Surrogate-model predictions

ML-r2SCAN+rVV10 predicts that cubic Ni<sub>3</sub>Ge(111)/face-centered cubic Pb(100) has a work per unit area to separate the interface into two free surfaces of 1.87 J/m^2.

ML-r2SCAN+rVV10 gives orthorhombic Ti<sub>6</sub>Ge<sub>5</sub>(011)/orthorhombic LaScO<sub>3</sub>(111) (remark: this method failed a lab check: work of separation) a work per unit area to separate the interface into two free surfaces of 1.99 J/m^2.

ML-r2SCAN+rVV10 gives Fm-3m La(110) on F-43m InP(110) (remark: this method failed a lab check: work of separation) a work per unit area to separate the interface into two free surfaces of 2.24 J/m^2.

ML-r2SCAN+rVV10 predicts that trigonal Ta<sub>2</sub>C(0001)/cubic LiBr(100) (remark: this method failed a lab check: work of separation) has a work per unit area to separate the interface into two free surfaces of 0.55 J/m^2.

ML-r2SCAN+rVV10 predicts that face-centered cubic Pd(111)/cubic Rb<sub>2</sub>Te(111) (remark: this method failed a lab check: work of separation) has a work per unit area to separate the interface into two free surfaces of 1.01 J/m^2.

ML-r2SCAN+rVV10 gives bcc Cr(110)/rhombohedral CdCN<sub>2</sub>(01-12) (remark: this method failed a lab check: work of separation) a work per unit area to separate the interface into two free surfaces of 2.07 J/m^2.

ML-r2SCAN+rVV10 predicts that body-centered cubic W(111)/hexagonal MoN(10-11) has a work per unit area to separate the interface into two free surfaces of 4.14 J/m^2.

ML-r2SCAN+rVV10 gives bct In(001)/orthorhombic PtO<sub>2</sub>(010) (remark: this method failed a lab check: work of separation) a work per unit area to separate the interface into two free surfaces of 2.99 J/m^2.

ML-r2SCAN+rVV10 predicts that the anti-rutile-type Ti<sub>2</sub>N(110)/CoAl(110) interface (remark: this method has passed no lab check, and failed one on pairs that react) has a reversible work per unit area to separate the interface into two free surfaces of 3.2 J/m^2.

ML-r2SCAN+rVV10 gives cubic YMg(111)/InSe(0001) [P6<sub>3</sub>/mmc] (remark: this method failed a lab check: work of separation) a work per unit area to separate the interface into two free surfaces of 2.26 J/m^2.

ML-r2SCAN+rVV10 predicts that tetragonal VNi<sub>3</sub>(101)/orthorhombic CaCl<sub>2</sub>(110) (remark: this method failed a lab check: work of separation) has a work per unit area to separate the interface into two free surfaces of 0.84 J/m^2.

ML-r2SCAN+rVV10 gives tetragonal CuGaS<sub>2</sub>(101)/cubic HgF<sub>2</sub>(110) a work per unit area to separate the interface into two free surfaces of 1.19 J/m^2.

ML-r2SCAN+rVV10 predicts that F-43m BeTe(111)B on R-3m RbTmS2(0001) has a work per unit area to separate the interface into two free surfaces of 0.52 J/m^2.

ML-r2SCAN+rVV10 predicts that hexagonal Ti<sub>2</sub>InN(0001)/B2 TlCl(110) (remark: this method failed a lab check: work of separation) has a work per unit area to separate the interface into two free surfaces of 1.73 J/m^2.

ML-r2SCAN+rVV10 gives Fm-3m Pd(110) on Pnma BiCuS2(001) (remark: this method failed a lab check: work of separation) a work per unit area to separate the interface into two free surfaces of 1.98 J/m^2.

ML-r2SCAN+rVV10 gives P63/mmc Cr2AlC(10-10) on Fm-3m Cu(100) a work per unit area to separate the interface into two free surfaces of 2.36 J/m^2.

ML-r2SCAN+rVV10 predicts that L12 TmIn<sub>3</sub>(100)/face-centered cubic Pt(100) has a work per unit area to separate the interface into two free surfaces of 4.41 J/m^2.

ML-r2SCAN+rVV10 predicts that cubic NbO(100)/cubic LaSb(100) has a work per unit area to separate the interface into two free surfaces of 1.62 J/m^2.

ML-r2SCAN+rVV10 gives P4/mmm NbRu(110) on P-3m1 MgI2(01-11) (remark: this method failed a lab check: work of separation) a work per unit area to separate the interface into two free surfaces of 1.13 J/m^2.

ML-r2SCAN+rVV10 predicts that hexagonal TaB<sub>2</sub>(10-11)/hexagonal Ta<sub>2</sub>AlC(0001) has a work per unit area to separate the interface into two free surfaces of 4.89 J/m^2.

ML-r2SCAN+rVV10 gives Fm-3m Cu(110) on P42/nmc HfO2(001) (remark: this method failed a lab check: work of separation) a work per unit area to separate the interface into two free surfaces of 1.19 J/m^2.

ML-r2SCAN+rVV10 predicts that orthorhombic Nb<sub>2</sub>C(011)/tetragonal Cu<sub>2</sub>ZnGeSe<sub>4</sub>(001) (remark: this method failed a lab check: work of separation) has a work per unit area to separate the interface into two free surfaces of 1.91 J/m^2.

ML-r2SCAN+rVV10 predicts that hexagonal Ti(10-11)/cubic TiIr<sub>3</sub>(111) has a work per unit area to separate the interface into two free surfaces of 5.59 J/m^2.

ML-r2SCAN+rVV10 predicts that cubic YPd<sub>3</sub>(110)/tetragonal TaAs(001) has a work per unit area to separate the interface into two free surfaces of 3.99 J/m^2.

ML-r2SCAN+rVV10 predicts that P-3m1 PtTe2(0001) on P-3m1 MgBr2(0001) (remark: this method failed a lab check: work of separation) has a work per unit area to separate the interface into two free surfaces of 0.2 J/m^2.

ML-r2SCAN+rVV10 gives Fm-3m Ir(111) on P4/mmm TiAl(101) a work per unit area to separate the interface into two free surfaces of 5.54 J/m^2.

ML-r2SCAN+rVV10 predicts that the C40-type NbSi<sub>2</sub>(0001)/Pt(001) interface (remark: this method has passed no lab check, and failed one on pairs that react) has a reversible work per unit area to separate the interface into two free surfaces of 5.02 J/m^2.

ML-r2SCAN+rVV10 gives Fm-3m Pt(111) on P6/mmm YCu5(10-10) a work per unit area to separate the interface into two free surfaces of 4.57 J/m^2.

ML-r2SCAN+rVV10 gives hexagonal close-packed Lu(10-10)/rhombohedral HgIn(11-20) a work per unit area to separate the interface into two free surfaces of 2.46 J/m^2.

ML-r2SCAN+rVV10 predicts that rhombohedral LaCuO<sub>2</sub>(01-12)/hexagonal CaAgAs(10-10) has a work per unit area to separate the interface into two free surfaces of 1.09 J/m^2.

ML-r2SCAN+rVV10 predicts that D0a Cu<sub>3</sub>Al(001)/CsCl-type VTc(111) has a work per unit area to separate the interface into two free surfaces of 3.93 J/m^2.

ML-r2SCAN+rVV10 predicts that P63/mmc Ti2AlN(0001) on P42/mnm ZnF2(100) (remark: this method failed a lab check: work of separation) has a work per unit area to separate the interface into two free surfaces of 3.27 J/m^2.